{"compound": "Fe6Co3Ge2Rh2", "space_group": "P-6m2, hexagonal", "system": "(10-13) surface plane", "method": "ML-r2SCAN meta-GGA", "workfunction [eV]": 4.5}